Surrogate-model predictions

We ran surrogate HSE06 on a complex of a hafnium atom occupying an aluminum site and zinc on the aluminum site in θ-Al2O3 and found that its binding energy with the Fermi level at the conduction band's bottom is -0.16 eV. When the Y_Hf substitutional defect paired with one Mn atom in place of a host Hf atom at nearest-neighbour distance in monoclinic HfO2 (P21/c) is calculated with estimated HSE06, the binding energy of the neutral pair is 1.02 eV.